1. Mo(100)/1L-WSSe (S side down): ML-r²SCAN+rVV10 unrelaxed W<sub>sep</sub> 1.97 J m-2
2. monolayer InSe on VSe2: ML-r²SCAN+rVV10 unrelaxed W<sub>sep</sub> 0.25 J m-2